Properties predicted by machine learning for possibly hypothetical materials:

La6Zn2In2AsRu [F-43m] by ML-DFT (r2SCAN) → formation energy -0.61 eV atom⁻¹
Ba10O45Ra5Ti6W6 [R3, no. 146], temperature: 300 by ML-DFT (r2SCAN) → lattice contribution to the thermal conductivity at room temperature (directional average, single isotope per element, r2SCAN + BTE) 1.84 W m-1 K-1
K in Pd at 650 K by ML-DFT (r2SCAN) → ΔG_seg at grain boundaries -0.95 eV
Sc4In2Ga4Ir3Au [R-3m], (11-26) surface by ML-RPBE → RPBE ΔE_ads(*N) -0.88 eV
Y3Si5 on CdTe(001) by ML-DFT (r2SCAN) → interfacial energy per unit area (γ_int) -0.09 J m-2
Ga2AsP covered by Ta0.8Zr0.2O2.4 by ML-r2SCAN with hybrid band edges (remark: a learned potential made the glass; this method failed a lab check) → electron injection barrier 0.81 eV
CuPtTe3 [R-3m, no. 166] by ML-r2SCAN+rVV10 → predicted band gap 0.00 eV
AgInMg2S4(010) slab [Cm, no. 8], from the bulk band edges by ML-hybrid DFT (HSE06) → valence band maximum below the vacuum level 5.96 eV
Ge/Si0.78125Ge0.21875 heterostructure, strained to Ge (110) by ML-HSE06 + SOC (remark: this method failed a lab check) → conduction band discontinuity ΔE_c (positive if higher in Si0.78125Ge0.21875) -0.33 eV
AgAsCaS3 [P213, no. 198], one silver and one calcium atom with their lattice sites swapped, charge: 0 by ML-r2SCAN+rVV10 → energy cost of swapping two nearby atoms 0.73 eV
Ba3Br3F6In(11-20) slab [P63/m, no. 176], from the bulk band edges by ML-hybrid DFT (HSE06) → valence band maximum below the vacuum level 6.95 eV
STe7Zn8 [P-42m, no. 111], one zinc and one sulfur atom with their lattice sites swapped, charge: 0 by ML-r2SCAN+rVV10 → energy cost of swapping two nearby atoms 4.60 eV
non-crystalline Si0.43Mg0.31Al0.26O1.56 by ML-DFT (r2SCAN) (remark: a learned potential made the glass) → static dielectric constant 6.76
BLi3O3 [P21/c, no. 14], europium-on-lithium substitution (EuLi), in the growth limit that most favours this defect by ML-r2SCAN with HSE06 band edges (remark: further charges may be stable) → E_form (E_F at midgap) 1.84 eV
Pb2La2O7 [Fd-3m] by ML-r2SCAN+rVV10 → formation energy -2.37 eV atom⁻¹
non-crystalline Ga0.18Si0.04S0.78 by ML-hybrid DFT (HSE06) (remark: a learned potential made the glass) → predicted energy gap excluding band tails 2.45 eV
c-BN, vanadium-on-boron substitution by an ML model of the study of a defect (r2SCAN, against HSE06's band edges) (remark: further charges may be stable) → formation energy of the defect with the Fermi level at mid-gap, under growth conditions that favour it 5.62 eV
Br3HNaTl [P1, no. 1] by ML-r2SCAN+rVV10 → effective mass (holes) 1.27 mₑ
Hf(0001) on WSi2(110) (molybdenum disilicide structure) by ML-r2SCAN+rVV10 (remark: this method failed a lab check) → work of interfacial separation per unit area 4.49 J m-2
InN5Si3 [P-1, no. 2] by ML-DFT (r2SCAN) → m_e* 0.50 mₑ
AlGaO3 [Pna21, no. 33], tin-on-gallium substitution (SnGa) by ML-r2SCAN with HSE06 band edges (remark: further charges may be stable) → trap level E_t − E_v (0/1−) 4.67 eV
Ge2Mn2P3Zn [R-3m, no. 166] by ML-DFT (r2SCAN) → predicted band gap 0.00 eV
non-crystalline Zr0.58Y0.23Hf0.19O1.885 by ML-r2SCAN+rVV10 (remark: a learned potential made the glass) → mass density ρ_m 6.22 g/cc
cubic BP(100) grown on cubic InP(111)B by ML-r2SCAN+rVV10 with HSE06 band edges → valence band discontinuity ΔE_v (positive if higher in BP) 0.35 eV
PtSrZn2 [R-3m, no. 166] by ML-DFT (r2SCAN) → formation energy -0.62 eV atom⁻¹
HfS3Sr [Pnma, no. 62], fluorine-on-sulfur substitution (FS), in the growth limit that most favours this defect by ML-r2SCAN with HSE06 band edges (remark: further charges may be stable) → E_form (E_F at midgap) -0.12 eV
I4mm Pb2ZrTiO6(110) [perovskite (100)] on P-4m2 InGaP2(100) [zincblende (110)] by ML-r2SCAN+rVV10 (remark: this method failed a lab check) → interface separation energy 0.80 J m-2
non-crystalline tantalum silicon magnesium oxynitride (Si/(Ta+Si+Mg) = 0.39, Mg/(Ta+Si+Mg) = 0.15, N/(N+O) = 0.27) by an ML model of a learned potential → ρ_mass 5.35 g/cc
Cr2OS4Sn [I222, no. 23] by ML-r2SCAN+rVV10 → formation energy -1.01 eV atom⁻¹
non-crystalline In0.6Si0.4O1.7 by ML-DFT (r2SCAN) (remark: a learned potential made the glass) → static dielectric constant 10.7
non-crystalline Ge0.1Si0.09Se0.81 by an ML model of a learned potential → ρ_mass 3.74 g/cc
HfNb3Zn4 [I4/mmm] by ML-DFT (r2SCAN) → predicted band gap 0.00 eV